# Learned estimates of DFT results (not first-principles results)

[ML-r²SCAN] amorphous Fe57Zr19Ni12Y12 (remark: a learned potential made the glass): formation energy E_f = 0.03 eV/atom
[ML-r2SCAN+rVV10] amorphous (P2O5)0.429(MgO)0.571 (remark: a learned potential made the glass): formation energy E_f = -2.66 eV/atom
[ML-r2SCAN+rVV10] amorphous Hf50Te39Ca11 oxide (remark: a learned potential made the glass): formation energy E_f = -2.64 eV/atom
[ML-r2SCAN+rVV10] amorphous N51Hf49 oxide (remark: a learned potential made the glass): formation energy E_f = -2.54 eV/atom
[ML-r2SCAN+rVV10] amorphous (SnO2)0.656(MgO)0.286(Ta2O5)0.058 (remark: a learned potential made the glass): formation energy E_f = -2.18 eV/atom
[ML-r2SCAN+rVV10] amorphous Te73Se27 (remark: a learned potential made the glass): formation energy E_f = 0.11 eV/atom
[ML-r²SCAN] W60Fe24Hf16 glass (remark: a learned potential made the glass): formation energy E_f = 0.31 eV/atom
[ML-r2SCAN+rVV10] amorphous Sb10Si8Se82 (remark: a learned potential made the glass): formation energy E_f = -0.08 eV/atom
[ML-r2SCAN+rVV10] amorphous Al0.54B0.24Hf0.22O0.839N0.514 (remark: a learned potential made the glass): formation energy E_f = -2.42 eV/atom
[ML-r2SCAN+rVV10] amorphous La0.75P0.25O0.912N0.559 (remark: a learned potential made the glass): formation energy E_f = -2.74 eV/atom
[ML-r2SCAN+rVV10] amorphous Hf83Mg17 oxide (remark: a learned potential made the glass): formation energy E_f = -3.64 eV/atom
[ML-r²SCAN] amorphous B80C20 (at.%) (remark: a learned potential made the glass): formation energy E_f = 0.09 eV/atom
[ML-r2SCAN+rVV10] amorphous As19Te62Se19 (remark: a learned potential made the glass): formation energy E_f = 0.09 eV/atom
[ML-r2SCAN+rVV10] amorphous Mo62Al38 oxide (remark: a learned potential made the glass): formation energy E_f = -2.57 eV/atom
[ML-r2SCAN+rVV10] amorphous (WO3)0.364(MgO)0.318(In2O3)0.136(SnO2)0.182 (remark: a learned potential made the glass): formation energy E_f = -2.24 eV/atom
[ML-r2SCAN+rVV10] amorphous Y0.79Si0.16La0.05O0.962N0.412 (remark: a learned potential made the glass): formation energy E_f = -3.06 eV/atom
[ML-r2SCAN+rVV10] amorphous Ga14Se86 (remark: a learned potential made the glass): formation energy E_f = -0.13 eV/atom
[ML-r2SCAN+rVV10] amorphous B0.46Ca0.28Al0.26O0.782N0.385 (remark: a learned potential made the glass): formation energy E_f = -2.38 eV/atom
[ML-r²SCAN] amorphous Ti26Mo8Si47N19 (remark: a learned potential made the glass): formation energy E_f = -0.52 eV/atom
[ML-r2SCAN+rVV10] amorphous Ag13S87 (remark: a learned potential made the glass): formation energy E_f = 0.13 eV/atom
[ML-r2SCAN+rVV10] amorphous (CaO)0.469(In2O3)0.235(SnO2)0.296 (remark: a learned potential made the glass): formation energy E_f = -2.22 eV/atom
[ML-r2SCAN+rVV10] amorphous (In2O3)0.383(Ga2O3)0.357(ZnO)0.174(SiO2)0.087 (remark: a learned potential made the glass): formation energy E_f = -1.93 eV/atom
[ML-r2SCAN+rVV10] amorphous Sc79Al21 oxynitride with 43% N (remark: a learned potential made the glass): formation energy E_f = -2.77 eV/atom
[ML-r²SCAN] Ta75Si10B15 glass (remark: a learned potential made the glass): formation energy E_f = -0.14 eV/atom